non-crystalline Al–Ti–Ge–O (13.1 at.% Al, 11.7 at.% Ti, 10.7 at.% Ge and 64.5 at.% O) by ML-r2SCAN+rVV10 (remark: a learned potential made the glass) → elastic modulus 107 GPa
amorphous Ni49P19Zr19B13 oxide by ML-r2SCAN+rVV10 (remark: a learned potential made the glass) → elastic modulus 87 GPa
non-crystalline FeBNH (atomic ratio Fe:B:N:H = 11:14:30:45, mass density 2.002 g cm⁻³) by ML-r2SCAN+rVV10 (remark: a learned potential made the glass) → elastic modulus 104 GPa
non-crystalline ZrMgSe (atomic ratio Zr:Mg:Se = 51:27:22) by ML-r2SCAN+rVV10 (remark: a learned potential made the glass) → elastic modulus 75 GPa
amorphous Fe₃₈B₃₁Co₂₄Zr₇ by ML-DFT (r2SCAN) (remark: a learned potential made the glass; the modulus is about 15% above a fully relaxed glass's) → elastic modulus 192 GPa
amorphous Hf54La40Al6 oxynitride with 47% N by ML-r2SCAN+rVV10 (remark: a learned potential made the glass) → elastic modulus 110 GPa
non-crystalline In–Sn–O (26.8 at.% In, 11 at.% Sn and 62.2 at.% O) by ML-r2SCAN+rVV10 (remark: a learned potential made the glass) → elastic modulus 113 GPa
amorphous Ca52Hf48 oxide by ML-r2SCAN+rVV10 (remark: a learned potential made the glass) → elastic modulus 100 GPa